Neural-network predictions for known or invented materials (not calculations).

ML-DFT (r2SCAN) gives the (201) surface of Y5N2 (C2/c) a work function of 3.02 eV.
ML-DFT (PBEsol) predicts that Ta₂VPd₈ (C2/m, no. 12) has a resistivity at 300 K of 70 μΩ cm.
ML-DFT (r2SCAN) predicts that La3Ga3Ir2Au (I4cm) has an estimated band gap of 0.00 eV.
ML-DFT (r2SCAN) predicts that Hf₃Al (Pm-3m, no. 221) has a bulk modulus of 115 GPa.